At the ML-DFT (r2SCAN) level, Zr2Mn12Co10Re3Pd in P63mc shows a bulk modulus of 150 GPa. At the ML-DFT-PBEsol level, GdScRuB6 in Pbam shows a shear modulus μ of 193 GPa. At the ML-r2SCAN+rVV10 with HSE06 band edges level, a B2 NdZn(110)/orthorhombic CaSnO$_{3}$(010) stack (remark: this method failed a lab check; 4f levels left out) shows an E$_{c}$ − E$_{F}$ at the interface of 0.18 eV. According to ML-r2SCAN+rVV10, Cs$_{2}$CeUSe$_{6}$ in Fm$\bar{3}$m has an electron band mass of 6.7 m_e. At the ML-HSE06 with spin–orbit coupling level, the AlAs$_{0.5}$Sb$_{0.5}$/In$_{0.1875}$Al$_{0.8125}$As interface on InP(110) (remark: this method failed a lab check) shows a valence-band edge of AlAs$_{0.5}$Sb$_{0.5}$ above that of In$_{0.1875}$Al$_{0.8125}$As of 0.34 eV. At the ML-r2SCAN+rVV10 level, the PaAsS$_{4}$ (221) surface in Cmc2$_{1}$ shows a valence band maximum below the vacuum level of 5.86 eV. At the ML-HSE06 with spin–orbit coupling level, the Al$_{0.5625}$Ga$_{0.4375}$As$_{0.625}$Sb$_{0.375}$/AlP$_{0.5625}$Sb$_{0.4375}$ interface on Ge(001) (remark: this method failed a lab check) shows a valence-band edge of Al$_{0.5625}$Ga$_{0.4375}$As$_{0.625}$Sb$_{0.375}$ above that of AlP$_{0.5625}$Sb$_{0.4375}$ of 0.33 eV. At the ML-DFT (r2SCAN) level, a HfMo$_{2}$/AlN(10$\bar{1}$0) stack shows an energy per unit interface area of 2.17 J/m2. At the ML-r2SCAN, quasi-harmonic to first order level, Na$_{6}$O(SeO$_{4}$)$_{2}$ in Fm$\bar{3}$m shows a mean linear thermal expansion coefficient at 300 K from r2SCAN of 25.5 10⁻⁶/K. According to ML-HSE06 with spin–orbit coupling, the AlAs$_{0.625}$Sb$_{0.375}$/In$_{0.4375}$Al$_{0.125}$Ga$_{0.4375}$As interface on InP(001) (remark: this method failed a lab check) has a conduction-band edge of In$_{0.4375}$Al$_{0.125}$Ga$_{0.4375}$As above that of AlAs$_{0.625}$Sb$_{0.375}$ of -0.65 eV. At the ML-r2SCAN with HSE06's shift level, a-(HfO$_{2}$)$_{0.75}$(PbO)$_{0.25}$ (remark: a learned potential made the glass; this method failed a lab check) shows a predicted Tauc gap of 3.87 eV. At the ML-HSE06 with spin–orbit coupling level, the Al$_{0.9375}$Ga$_{0.0625}$As$_{0.0625}$Sb$_{0.9375}$/Al$_{0.375}$Ga$_{0.625}$As$_{0.4375}$Sb$_{0.5625}$ interface on GaSb(001) (remark: this method failed a lab check) shows a valence-band edge of Al$_{0.9375}$Ga$_{0.0625}$As$_{0.0625}$Sb$_{0.9375}$ above that of Al$_{0.375}$Ga$_{0.625}$As$_{0.4375}$Sb$_{0.5625}$ of -0.18 eV.